Machine-learning estimates, not calculations

ML-predicted HSE06 gives Se substituting Te and migrating via a Te vacancy, q = +2 in zinc-blende ZnTe an activation energy for migration of 1.55 eV.
ML-r2SCAN gives Sn substituting C and migrating via a C vacancy in charge state +1 in SiC (3C) a rate-limiting migration barrier of 7 eV.